Surrogate-model predictions

[ML-r2SCAN+rVV10] P63/mmc Zr(10-10) on Im-3m W(110): ideal work of separation (W_sep) = 4.92 J/m2
[ML-r2SCAN+rVV10] film of SrMoO₄(001) (I4₁/a) on ZnO(112̄0) (P6₃mc): ideal work of separation (W_sep) = 1.26 J/m2
[ML-r2SCAN+rVV10] film of GaSe(0001) (P6̄m2) on BAs(111)B (F4̄3m): ideal work of separation (W_sep) = 0.29 J/m2
[ML-r2SCAN+rVV10] Fm-3m Ir(100) on R-3m KErS2(10-11) (remark: this method failed a lab check: work of separation): ideal work of separation (W_sep) = 1.54 J/m2
[ML-r2SCAN+rVV10] La₂O₃(0001) (A-type sesquioxide structure) with a Pd(001) overlayer (remark: this method failed a lab check: a work of adhesion's change between two substrates): separation work = 1.33 J/m2
[ML-r2SCAN+rVV10] Imm2 SrSi6N8(010) on Fm-3m Rb2S(111): ideal work of separation (W_sep) = 0.38 J/m2
[ML-r2SCAN+rVV10] film of Re(101̄0) (P6₃/mmc) on Ta₅B₆(111) (Cmmm): ideal work of separation (W_sep) = 4.91 J/m2
[ML-r2SCAN+rVV10] film of TbZn(110) (Pm3̄m) on Hf₃Si₂(110) (P4/mbm): ideal work of separation (W_sep) = 3.08 J/m2